compound  space group  method  equivalent Debye temperature for the first phonon frequency moment [K]
AlCaGaO4  P4/nbm  ML-r²SCAN+rVV10  765
Cl3F4Mn  P-1  ML-r²SCAN  487
C4H4BrCl2NaO3  C2/c  ML-r²SCAN+rVV10  1567
BeGa2O4  Imma  ML-r²SCAN  872
Cs2BaCaZn5Sn2P8  C2/c  ML-r²SCAN+rVV10  333
CuH6O14S2Si4  P-1  ML-r²SCAN  1491
Sr2Sb3RuSe3  C2/m  ML-r²SCAN  237
AlCoNiO4  P4122  ML-r²SCAN+U  849
SrWMnP2  P42/mmc  ML-r²SCAN  387
Sr2Al3  P-3m1  ML-r²SCAN  314
Na2Ca3In2F14  I213  ML-r²SCAN  478
GaGeP  Cmc21  ML-r²SCAN  430
Br3CEu2LiN2  Fd-3m  ML-r²SCAN  553
CdSe4Th5  R-3  ML-r²SCAN+rVV10  225
Ca5S3Se2Sr5Te5  P-1  ML-r²SCAN+rVV10  260
vanadium monoxide  Pm-3m  ML-r²SCAN  688
La2O4Pd  Cmce  ML-r²SCAN  521
AuCu2Te6Y3  Pm  ML-r²SCAN  204
O4SeSn  P-1  ML-r²SCAN+rVV10  714
AlGa2O6Sc  R-3  ML-r²SCAN  776
As2Ga14Ge7Se3Te7  P-1  ML-r²SCAN+rVV10  294
NaO4SrV  Cmcm  ML-r²SCAN  649
H4PdRb2  I4/mmm  ML-r²SCAN  1154
PtCO2  Cmcm  ML-r²SCAN+rVV10  1013
AgLa4Ni3  P312  ML-r²SCAN  171
ordered MgAs0.5P1.5  Cmc21  ML-r²SCAN  476
C3TiZr2  P-3m1  ML-r²SCAN  752
Cu2GeMo2O12Si  C2/m  ML-r²SCAN+rVV10  807
NbP2S8  P-4n2  ML-r²SCAN+rVV10  545
AuLa2Sc2  P-421m  ML-r²SCAN  207
Ga2GeO4  Ama2  ML-r²SCAN  683
Al2Nb3  P42/mnm  ML-r²SCAN  446